Surrogate-model predictions for materials that may not exist.

We ran ML-r²SCAN+U+rVV10 on orthorhombic niobium vanadium oxide (NbVO$_5$) in Pnma, orthorhombic and found that its static relative permittivity is 30. When Cs2Al3Ga3Te10 in Cmce is calculated with ML-r²SCAN, the static relative permittivity is 9. When rhombohedral Tc$_6$Cu$_3$LiTe$_3$S$_8$ in R$\bar{3}$c, rhombohedral is calculated with ML-r²SCAN and HSE06, the static relative permittivity is 12. When tetragonal silver indium aluminum selenide (Ag$_3$In$_2$AlSe$_6$) in I$\bar{4}$, tetragonal is calculated with ML-r²SCAN, the static relative permittivity is 10. When orthorhombic Re$_3$OBr$_7$ in Cmcm, orthorhombic is calculated with ML-r²SCAN and r²SCAN+rVV10, the static relative permittivity is 8. We ran ML-PBE0 on triclinic C$_{30}$H$_{28}$N$_6$NiO$_4$S$_2$ in P$\bar{1}$, triclinic and found that its static relative permittivity is 3.9. We ran ML-r²SCAN+U and HSE06 on triclinic barium iron strontium fluoride (BaFeSr$_2$F$_8$) in P$\bar{1}$, triclinic and found that its static relative permittivity is 9. We ran ML-r²SCAN+U and HSE06 on triclinic iron nickel gold fluoride (Fe$_2$NiAu$_3$F$_{18}$) in P1, triclinic and found that its static relative permittivity is 5.5. We ran ML-r²SCAN and r²SCAN+rVV10 on Ti8V15O52(AsO4) in R3 and found that its static relative permittivity is 25. We ran ML-r²SCAN+U and HSE06 on triclinic SrGa$_2$P$_4$O$_{14}$ in P$\bar{1}$, triclinic and found that its static relative permittivity is 8. When orthorhombic copper beryllium oxide (Cu$_2$BeO$_3$) in Pmmn, orthorhombic is calculated with ML-r²SCAN+U+rVV10, with HSE06's ε∞, the static relative permittivity is 9. We ran ML-r²SCAN and r²SCAN+rVV10 on CdSb2F12 in P-1 and found that its static relative permittivity is 5.0. We ran ML-HSEsol on ZnSiAs2 in I-42d and found that its static relative permittivity is 12. When monoclinic B$_{16}$PoSe$_{15}$ in Cm, monoclinic is calculated with ML-r²SCAN and r²SCAN+rVV10, the static relative permittivity is 8. We ran ML-r²SCAN on monoclinic GeSnO$_3$ in P2$_1$/c, monoclinic and found that its static relative permittivity is 13. When trigonal hafnium tin oxide (Hf$_2$SnO$_6$) in P$\bar{3}$m1, trigonal is calculated with ML-r²SCAN, the static relative permittivity is 25. When monoclinic scandium tantalate in C2/m, monoclinic is calculated with ML-r²SCAN, the static relative permittivity is 16. When CaGd2SnO6 in R3 is calculated with ML-r²SCAN, the static relative permittivity is 14. When Sc3Ta2TiO11 in C2/m is calculated with ML-r²SCAN, the static relative permittivity is 31. When monoclinic copper iron gallium sulfide (Cu$_2$FeGaS$_4$) in P2$_1$, monoclinic is calculated with ML-r²SCAN, the static relative permittivity is 13. When monoclinic SrBOH$_3$ in P2$_1$/c, monoclinic is calculated with ML-r²SCAN, the static relative permittivity is 8. When orthorhombic strontium calcium titanium nitride (Sr$_5$Ca$_5$Ti$_4$N$_{12}$) in Pccn, orthorhombic is calculated with ML-r²SCAN, the static relative permittivity is 20. We ran ML-r²SCAN on KNd2NbO6 in F-43m and found that its static relative permittivity is 16. When tetragonal strontium calcium oxide (Sr$_7$CaO$_8$) in P4$_1$, tetragonal is calculated with ML-r²SCAN0, the static relative permittivity is 16. When orthorhombic NiNa$_2$SeS in Cmc2$_1$, orthorhombic is calculated with ML-r²SCAN, the static relative permittivity is 10. We ran ML-r²SCAN on rhombohedral Tc$_2$Sc$_6$HfK$_8$O$_{19}$ in R$\bar{3}$m, rhombohedral and found that its static relative permittivity is 16. We ran ML-r²SCAN on AgPSe3 in C2/m and found that its static relative permittivity is 13. When tetragonal SnFeSbO$_6$ in P4$_2$nm, tetragonal is calculated with ML-r²SCAN+U, with HSE06's ε∞, the static relative permittivity is 14. We ran ML-HSE on hexagonal Tl$_3$SbO$_4$ in P6$_3$, hexagonal and found that its static relative permittivity is 12. When monoclinic Sr$_4$EuO$_{10}$Co$_3$ in Cm, monoclinic is calculated with ML-r²SCAN and HSE06, the static relative permittivity is 19. When cubic strontium scandate in Fd$\bar{3}$m, cubic is calculated with ML-r²SCAN, the static relative permittivity is 17. When Na3LiZn2F8 in P21/c is calculated with ML-r²SCAN, the static relative permittivity is 8.